Output of a DFT surrogate for materials that may not exist (not first-principles results)

ML-DFT-HSE06 run on triclinic mercury gallium oxide HgGaO2 (P-1, #2), Hg-site vacancy (V_{Hg}) (remark: further charges may be stable) finished: (+1/0) charge transition level above the VBM = 0.29 eV
ML-DFT-HSE06 run on cubic scandium platinum antimonide ScPtSb (F-43m, #216), Se atom occupying a Sb lattice site (Se_{Sb}) (remark: further charges may be stable) finished: (+1/0) charge transition level above the VBM = 0.84 eV